Estimated by a model fitted to DFT

[estimated r2SCAN+rVV10] FeAl3Si2(100) (Pbcn) deposited on TaNi2(001) (I4/mmm): interfacial work of separation = 3.94 J m-2
[estimated r2SCAN+rVV10] zirconium disilicide (001) (Cmcm) deposited on iridium oxide (100) (P4_2/mnm): interfacial work of separation = 4.53 J m-2
[estimated r2SCAN+rVV10] rhodium(001)/dimolybdenum nitride (101) stack (remark: this method has passed no lab check, and failed one on pairs that react): interfacial work of separation = 4.39 J m-2
[estimated r2SCAN+rVV10] P63mc CdSe(10-10) on Pnma Ca2Si(100): interfacial work of separation = 1.27 J m-2